Estimates from a network trained on simulations:

ML-r²SCAN run on C₂₁H₂₁NO (P1, No. 1) finished: optical dielectric constant calculated with r2SCAN = 2.8
ML-r²SCAN run on Zr (P6/mmm, No. 191), dilute limit of Si doping finished: enthalpy of dissolution of the solute from its elemental form = -1.0 eV
an ML model of the study of adsorption in HSE06 (starting from r2SCAN's structures) run on Ga₂ZnSiN₄ (Pmn2₁, No. 31), (110) slab finished: adsorption energy E_ads of H at the HSE06 level = -0.2 eV
ML-HSE06 run on TiNa₂O₃ (C2/c, No. 15), (101) slab, from the bulk band edges finished: VBM depth below vacuum = 6.4 eV
an ML model of the study of a defect (r2SCAN+rVV10, against HSE06's band edges) run on Cu2SiTe2Se (Cmc21), interstitial H (remark: further charges may be stable) finished: defect formation energy (DFE) with E_F at the center of the band gap, under defect-favoring growth conditions = 1.1 eV
ML-r²SCAN run on amorphous Ga₀.₄₁S₀.₂₅Se₀.₂₅Zr₀.₀₉ (remark: a learned potential made the glass) finished: static k value = 14
ML-r2SCAN, quasi-harmonic to first order run on AgPd2 (Pbca) finished: α_V/3 at 300 K (r2SCAN) = 14 ppm/K
ML-r²SCAN run on Cu₉Ni₂Ba₃ (Immm, No. 71) finished: Drude plasma energy ħΩ_p = 3.2 eV
ML-RPBE run on PdAsSe3 (P21/m), (10-1) surface finished: ΔE_ads(OOH) at the RPBE level = 4.3 eV
ML-PBEsol run on MnB2Al3 (P4/mmm) finished: electrical resistivity at 300 K = 20 μΩ cm
ML-r²SCAN run on Mn₂Si₂AsP₃ (C2, No. 5) finished: direction-averaged phonon thermal conductivity of the isotopically pure crystal at 300 K from the Boltzmann transport equation with r2SCAN = 21 W m-1 K-1
ML-HSE06 run on Ni₂GaAl₂MnY₃S₉ (P1̄, No. 2) finished: estimated band gap E_g = 1.4 eV
ML-r²SCAN run on amorphous silicon lanthanum oxynitride (La/(Si+La) = 0.04, N/(N+O) = 0.2) (remark: a learned potential made the glass) finished: E_form = -2.5 eV per atom
ML-r2SCAN+rVV10 run on Sn₄Mn₂Ge₃S₁₂ (P4₂/m, No. 84) finished: formation energy per atom = -0.5 eV per atom
ML-r2SCAN+rVV10 run on 1L SnS₂ supported on VSe₂ finished: work of adhesion W_adh for rigid separation = 0.2 J/m2
ML-HSE06 run on MnKCsICl₃ (Amm2, No. 38) finished: estimated band gap E_g = 4.7 eV
an ML model of a dielectric-dependent hybrid+SOC run on interface of NaSbO₃ with Ba₀.₅Pb₀.₅TiO₃ on BaSnO₃(001) (remark: this method failed a lab check) finished: ΔE_v (NaSbO₃ relative to Ba₀.₅Pb₀.₅TiO₃) = -1.0 eV
ML-r2SCAN+rVV10 run on CuSe₂ (101) covered by MgMoN₂ (101̄2), fit 2 (remark: this method failed a lab check) finished: W_sep = 1.5 J/m2
ML-r²SCAN run on Fe₂ZnF₈ (C2/m, No. 12) finished: CBM effective mass = 24 m₀
an ML model of a learned potential run on amorphous Si69Y22Ti9 oxynitride with 21% N finished: ρ = 3.2 g cm⁻³
ML-r2SCAN with hybrid band edges run on Sc₀.₉Ti₀.₁O₁.₅₅/InP (remark: a learned potential made the glass; this method failed a lab check) finished: conduction band offset (Sc₀.₉Ti₀.₁O₁.₅₅ relative to InP) = 2.4 eV
ML-r²SCAN run on amorphous SiO₂/HfO₂ gate stack with 75% Lu–25% Eu oxide dipole layer (remark: a learned potential made the glass; this method failed a lab check; the HfO2 is largely crystalline) finished: V_th shift = -0.30 V
ML-r²SCAN run on NiSb on SiO₂ (remark: a learned potential made the glass; this method failed a lab check) finished: EWF = 4.6 eV
ML-PBEsol run on PtSc₃C₂ (Pbcm, No. 57) finished: formation energy per atom = -0.7 eV per atom